## face-centered cubic Ni, dilute limit of Sc doping
ML-r2SCAN results
dissolution energy from the elemental solute: -0.8 eV